Estimates for ideal, clean interfaces

When a Na(111) (Im3̄m)/InGa₃N₄(010) (Cm) [wurtzite (11-20)] stack is calculated with ML-r2SCAN+rVV10 (remark: this method failed a lab check: work of separation), the work of interfacial separation is 1.3 J/m².
We ran ML-r2SCAN+rVV10 on a Ni(100) (Fm3̄m)/Mg₂Ge(111) (Fm3̄m) stack (remark: this method failed a lab check: work of separation) and found that its work of interfacial separation is 2.3 J/m².